A fitted model's guesses for possibly hypothetical materials (not first-principles results)

Q: What does ML-r2SCAN give for the interface between MoAl5 and GaAs (110)?
A: The interface energy is 1.09 J/m².

Task: estimate the ML-r2SCAN result for the interface between Yb and c-BN (001).
Answer: interface energy 2.07 J/m²

Q: What does ML-r2SCAN give for Nb3Ga2 on GaAs(001)?
A: The interface energy is 0.91 J/m².

Q: What does ML-r2SCAN give for the interface between Zr2Rh and GaAs (110)?
A: The interface energy is -0.27 J/m².

Task: estimate the ML-r2SCAN result for Mg on BP(001).
Answer: interface energy 0.51 J/m²

Task: estimate the ML-r2SCAN result for the interface between HfNi2Si2 and O-terminated diamond (001).
Answer: interface energy -3.20 J/m²

Q: What does ML-r2SCAN give for the interface between In and GaAs (110)?
A: The interface energy is 0.35 J/m².

Q: What does ML-r2SCAN give for the interface between NbN and GaN (000-1)?
A: The interface energy is 0.01 J/m².

Task: estimate the ML-r2SCAN result for the interface between Ga and N-terminated diamond (110).
Answer: interface energy 4.83 J/m²

Task: estimate the ML-r2SCAN result for the interface between VPd3 and CdS (0001).
Answer: interface energy 0.64 J/m²

Q: What does ML-r2SCAN give for the interface between RhO2 and CdS (000-1)?
A: The interface energy is -0.10 J/m².

Q: What does ML-r2SCAN give for the interface between Ni3Ge and InAlAs2 (110)?
A: The interface energy is 1.03 J/m².

Task: estimate the ML-r2SCAN result for the interface between TiC and Ge (110).
Answer: interface energy 0.69 J/m²

Q: What does ML-r2SCAN give for the interface between Bi and InAlAs2 (110)?
A: The interface energy is 0.57 J/m².

Q: What does ML-r2SCAN give for the interface between AuAl2 and ZnO (000-1)?
A: The interface energy is -2.25 J/m².

Q: What does ML-r2SCAN give for the interface between LaIr5 and In2AsP (001)?
A: The interface energy is -0.67 J/m².

Q: What does ML-r2SCAN give for the interface between TaRh3 and Si (001), with Mg segregation?
A: The interface energy is -0.47 J/m².

Task: estimate the ML-r2SCAN result for the interface between VCoSi and InAlAs2 (110).
Answer: interface energy 1.80 J/m²

Q: What does ML-r2SCAN give for the interface between ZrCu5 and 3C-SiC (110)?
A: The interface energy is 1.80 J/m².

Q: What does ML-r2SCAN give for the interface between YNi and SiGe (110)?
A: The interface energy is -1.05 J/m².

Task: estimate the ML-r2SCAN result for the interface between Hf5Si3 and β-Ga2O3 (010).
Answer: interface energy -0.74 J/m²

Q: What does ML-r2SCAN give for the interface between CuGa2 and InAlP2 (110)?
A: The interface energy is 0.65 J/m².

Task: estimate the ML-r2SCAN result for the interface between PdH and InP (001).
Answer: interface energy -0.10 J/m²

Task: estimate the ML-r2SCAN result for the interface between CoGa and InGaAs2 (110).
Answer: interface energy 0.90 J/m²